# ML estimates (not calculations)

an ML model of a dielectric-dependent hybrid + spin-orbit coupling run on NaSbO3–LaAl0.75Y0.25O3 heterointerface, strained to LSAT (001) (remark: this method failed a lab check) finished: hole barrier from the first layer into the second = -0.9 eV
an ML model of a dielectric-dependent hybrid + spin-orbit coupling run on SrSn0.25Ti0.75O3/LaGa0.5Y0.5O3 on KTa0.5Nb0.5O3(001) (remark: this method failed a lab check) finished: hole barrier from the first layer into the second = 0.1 eV
an ML model of a dielectric-dependent hybrid + spin-orbit coupling run on β-Al1.25Ga0.75O3–β-Al0.5In0.5GaO3 heterointerface, strained to β-Al1.5In0.25Ga0.25O3 (001) (remark: this method failed a lab check) finished: hole barrier from the first layer into the second = -0.5 eV
an ML model of a dielectric-dependent hybrid + spin-orbit coupling run on Ba0.5Pb0.5TiO3–KTaO3 heterointerface, strained to KTaO3 (001) (remark: this method failed a lab check) finished: hole barrier from the first layer into the second = 0.9 eV
an ML model of a dielectric-dependent hybrid + spin-orbit coupling run on β-Al0.5In0.5GaO3/β-Al1.25Ga0.75O3 on β-Al0.75Ga1.25O3(001) (remark: this method failed a lab check) finished: hole barrier from the first layer into the second = 0.5 eV
an ML model of a dielectric-dependent hybrid + spin-orbit coupling run on β-In0.5Ga1.5O3–β-Al0.25In0.25Ga1.5O3 heterointerface, strained to β-Ga2O3 (001) (remark: this method failed a lab check) finished: hole barrier from the first layer into the second = 0.1 eV
an ML model of a dielectric-dependent hybrid + spin-orbit coupling run on Sr0.5Pb0.5Zr0.5Sn0.5O3/Sr0.5Pb0.5HfO3 on SrTiO3(001) (remark: this method failed a lab check) finished: hole barrier from the first layer into the second = -0.1 eV
an ML model of a dielectric-dependent hybrid + spin-orbit coupling run on β-Ga2O3–β-Al0.25In0.5Ga1.25O3 heterointerface, strained to β-Al0.25In0.5Ga1.25O3 (010) (remark: this method failed a lab check) finished: hole barrier from the first layer into the second = -0.1 eV
an ML model of a dielectric-dependent hybrid + spin-orbit coupling run on LaAl0.25Y0.75O3–PbHfO3 heterointerface, strained to KTaO3 (001) (remark: this method failed a lab check) finished: hole barrier from the first layer into the second = -0.7 eV
an ML model of a dielectric-dependent hybrid + spin-orbit coupling run on CaZr0.5Sn0.5O3–AgTa0.25Sb0.75O3 heterointerface, strained to BaSnO3 (001) (remark: this method failed a lab check) finished: hole barrier from the first layer into the second = -1.0 eV
an ML model of a dielectric-dependent hybrid + spin-orbit coupling run on CaHfO3–Ba0.5Pb0.5SnO3 heterointerface, strained to BaSnO3 (001) (remark: this method failed a lab check) finished: hole barrier from the first layer into the second = -0.3 eV
an ML model of a dielectric-dependent hybrid + spin-orbit coupling run on CaSnO3–PbZr0.75Hf0.25O3 heterointerface, strained to SrTiO3 (001) (remark: this method failed a lab check) finished: hole barrier from the first layer into the second = -1.6 eV
an ML model of a dielectric-dependent hybrid + spin-orbit coupling run on BiAl0.75Sc0.25O3/Ba0.5Sr0.5TiO3 on LaAlO3(001) (remark: this method failed a lab check) finished: hole barrier from the first layer into the second = 0.8 eV
an ML model of a dielectric-dependent hybrid + spin-orbit coupling run on SrSnO3–BaHf0.75Sn0.25O3 heterointerface, strained to KNbO3 (001) (remark: this method failed a lab check) finished: hole barrier from the first layer into the second = -0.3 eV
an ML model of a dielectric-dependent hybrid + spin-orbit coupling run on β-Al1.25Ga0.75O3–β-Al0.5In0.25Ga1.25O3 heterointerface, strained to β-Al1.25Ga0.75O3 (001) (remark: this method failed a lab check) finished: hole barrier from the first layer into the second = -0.3 eV
an ML model of a dielectric-dependent hybrid + spin-orbit coupling run on β-Al1.25In0.25Ga0.5O3–β-Al0.5Ga1.5O3 heterointerface, strained to β-AlGaO3 (−201) (remark: this method failed a lab check) finished: hole barrier from the first layer into the second = 0.0 eV
an ML model of a dielectric-dependent hybrid + spin-orbit coupling run on BaHf0.5Ti0.5O3–Ba0.5Sr0.5Zr0.5Sn0.5O3 heterointerface, strained to BiIn0.75Lu0.25O3 (001) (remark: this method failed a lab check) finished: hole barrier from the first layer into the second = 0.5 eV
an ML model of a dielectric-dependent hybrid + spin-orbit coupling run on Ba0.5Pb0.5SnO3–BaSnO3 heterointerface, strained to SrTiO3 (001) (remark: this method failed a lab check) finished: hole barrier from the first layer into the second = 0.8 eV
an ML model of a dielectric-dependent hybrid + spin-orbit coupling run on K0.5Ag0.5TaO3–LaScO3 heterointerface, strained to LaInO3 (001) (remark: this method failed a lab check) finished: hole barrier from the first layer into the second = 0.3 eV
an ML model of a dielectric-dependent hybrid + spin-orbit coupling run on β-In0.5Ga1.5O3–β-Al1.25Ga0.75O3 heterointerface, strained to β-AlIn0.5Ga0.5O3 (001) (remark: this method failed a lab check) finished: hole barrier from the first layer into the second = 0.3 eV
an ML model of a dielectric-dependent hybrid + spin-orbit coupling run on PbZrO3/KTaO3 on BaHf0.75Sn0.25O3(001) (remark: this method failed a lab check) finished: hole barrier from the first layer into the second = 0.6 eV
an ML model of a dielectric-dependent hybrid + spin-orbit coupling run on Na0.5Ag0.5NbO3–SrZr0.5Hf0.5O3 heterointerface, strained to PrScO3 (001) (remark: this method failed a lab check) finished: hole barrier from the first layer into the second = 1.1 eV
an ML model of a dielectric-dependent hybrid + spin-orbit coupling run on SrZr0.5Sn0.5O3–Ba0.5Pb0.5ZrO3 heterointerface, strained to Ba0.5Ca0.5SnO3 (001) (remark: this method failed a lab check) finished: hole barrier from the first layer into the second = -1.2 eV
an ML model of a dielectric-dependent hybrid + spin-orbit coupling run on KNbO3/LaAl0.75Y0.25O3 on LaAlO3(001) (remark: this method failed a lab check) finished: hole barrier from the first layer into the second = -0.1 eV